ML estimates for possibly hypothetical materials (not simulated directly):

Calculations on a F atom occupying an O lattice site in ZnGeO3 [R3c, no. 161] (at the allowed chemical potentials that minimize its formation energy) with ML-r2SCAN with HSE06 band edges (remark: further charges may be stable) yield a defect formation energy at the valence band maximum (q = 0) of 1.23 eV. With ML-r2SCAN with HSE06 band edges, we obtain for interstitial H in Ba2Nb2O7 [Cmc21] (in the growth that favours it most) (remark: further charges may be stable) a defect formation energy at the valence band maximum (q = 0) of 1.36 eV. Calculations on a vacancy on the Zn sublattice in ZnBe2Se3 [Cc, no. 9] (at the allowed chemical potentials that minimize its formation energy) with ML-r2SCAN+rVV10 with HSE06 band edges (remark: further charges may be stable) yield a defect formation energy at the valence band maximum (q = 0) of 2.39 eV. With ML-r2SCAN with HSE06 band edges, we obtain for a Na antisite on the S site in TaNa3S4 [Fdd2, no. 43] (at the allowed chemical potentials that minimize its formation energy) (remark: further charges may be stable) a defect formation energy at the valence band maximum (q = 0) of 2.57 eV. Calculations on a F atom occupying a Te lattice site in Zn2TeS [Cm, no. 8] (at the allowed chemical potentials that minimize its formation energy) with ML-r2SCAN with HSE06 band edges (remark: further charges may be stable) yield a defect formation energy at the valence band maximum (q = 0) of 2.08 eV. With ML-r2SCAN with HSE06 band edges, we obtain for a N atom occupying an O lattice site in BaGeSi3O9 [P-6c2, no. 188] (at the allowed chemical potentials that minimize its formation energy) (remark: further charges may be stable) a defect formation energy at the valence band maximum (q = 0) of 3.14 eV. With ML-r2SCAN with HSE06 band edges, we obtain for a Co atom occupying a Ti lattice site in TiMg4N4 [P-1, no. 2] (at the allowed chemical potentials that minimize its formation energy) (remark: further charges may be stable) a defect formation energy at the valence band maximum (q = 0) of 1.82 eV. Calculations on the H interstitial in Ca4GeP4 [P42/nmc, no. 137] (at the allowed chemical potentials that minimize its formation energy) with ML-r2SCAN with HSE06 band edges (remark: further charges may be stable) yield a defect formation energy at the valence band maximum (q = 0) of 1.06 eV.